ML-hybrid DFT (HSE06) predicts that Rb2Sr3Cl8 (C2/m) has an estimated energy gap of 6.5 eV.
ML-r²SCAN, from the Fermi surface predicts that Ti7O6N2 (Fm-3m) has a mean free-carrier plasma frequency ω_pl of 3.2 eV.
ML-r²SCAN+rVV10 gives Al17.6B15.5Si8.8O39.5N18.6 glass (remark: a learned potential made the glass) a density (d) of 2.6 g/cm³.
ML-DFT (r2SCAN) gives Sc3TiPd4Sb4 (P-43m) a bulk elastic modulus of 110 GPa.
an ML model of a dielectric-dependent hybrid with spin–orbit coupling predicts that the junction between β-(AlxGa1−x)2O3 (x = 0.125) and β-AlxIn1−xGaO3 (x = 0.5), (010) orientation, at the in-plane lattice constant of β-Al0.5Ga1.5O3 (remark: this method failed a lab check) has a band offset CBM(β-Al0.5In0.5GaO3) − CBM(β-Al0.25Ga1.75O3) of -0.4 eV.
ML-r²SCAN+rVV10 predicts that Mg10Be2Zn8Cd3Te23 (P2_1/c) has a ΔH_f of -0.7 eV per atom.
ML-r²SCAN+rVV10 gives RbNaHfTe3 (C2/c) a CBM effective mass of 0.9 mₑ.
ML-r²SCAN+rVV10 gives the Mo3Bi(110) surface (Pm-3n) a work function Φ of 4.3 eV.